Surrogate-model predictions

ML-predicted HSE06 gives Al on Hf's site next to interstitial Cu in monoclinic HfO2 in P21/c a binding energy (positive if they attract) (between neutral defects) of 5.22 eV.
ML-HSE06 predicts that Ag on Sn's site next to Ta on Sn's site in rutile SnO2 in P42/mnm has a binding energy (positive if they attract) (between neutral defects) of 2.84 eV.
ML-estimated HSE06 gives a substitutional C atom adjacent to a substitutional I atom in germanium a binding energy (positive if they attract) (Fermi level at the valence band's top) of 0.21 eV.
ML-predicted HSE06 gives Cl on P's site next to Sc on Ga's site in zinc-blende GaP in F-43m a binding energy (positive if they attract) (Fermi level at the conduction band's bottom) of 0.49 eV.
estimated HSE06 gives a substitutional Ga impurity at the Si site adjacent to an interstitial vanadium atom in α-quartz silica in #154 a binding energy (positive if they attract) (Ga_Si(-1) + vanadium_i(0) → Ga_Si–vanadium_i(-1)) of 0.49 eV.
estimated HSE06 predicts that an interstitial Li atom adjacent to an interstitial Ni atom in silicon has a binding energy (positive if they attract) (Fermi level at mid-gap) of 0.08 eV.
surrogate HSE06 predicts that a substitutional Ga impurity at the S site adjacent to a substitutional Ta impurity at the Mo site in 2H-molybdenum disulfide in #194 has a binding energy (positive if they attract) (Fermi level at mid-gap) of 0.08 eV.
estimated HSE06 predicts that a substitutional Mo impurity at the Al site adjacent to an interstitial Be atom in corundum (alumina) has a binding energy (positive if they attract) (between neutral defects) of 1.7 eV.
surrogate HSE06 gives a substitutional Ba impurity at the Si site adjacent to an interstitial H atom in sinoite (disilicon dinitride oxide) a binding energy (positive if they attract) (Fermi level at mid-gap) of 3.19 eV.
ML-estimated HSE06 gives a substitutional Br impurity at the Ge site adjacent to an interstitial O atom in zinc-blende SiGe (ordered alloy phase) a binding energy (positive if they attract) (Br_Ge(-1) + O_i(0) → Br_Ge–O_i(-1)) of 0.55 eV.
ML-estimated HSE06 predicts that a substitutional Ca impurity at the Zn site adjacent to a substitutional Li impurity at the In site in IGZO in #10 (ordered alloy phase) has a binding energy (positive if they attract) (Ca_Zn(0) + Li_In(+1) → Ca_Zn–Li_In(+1)) of 0.59 eV.
surrogate HSE06 predicts that a substitutional Ni impurity at the C site adjacent to a substitutional P impurity at the Si site in 4H-silicon carbide in #186 has a binding energy (positive if they attract) (Fermi level at the valence band's top) of -0.43 eV.
ML-estimated HSE06 predicts that a vacancy of Al next to interstitial Na in wurtzite AlN in P63mc has a binding energy (positive if they attract) (v_Al(-1) + Na_i(+1) → v_Al–Na_i(0)) of 2.31 eV.
ML-predicted HSE06 predicts that a substitutional Cl impurity at the N site adjacent to a Ga vacancy defect in gallium nitride has a binding energy (positive if they attract) (between neutral defects) of 6.89 eV.